Approximate values from a learned model for materials that may not exist (not calculations):

ML-r2SCAN+rVV10 run on ZnSnSb₂(110) covered by Ni₃S₂(101̄1) (remark: this method failed a lab check) finished: ideal work of separation = 0.85 J m-2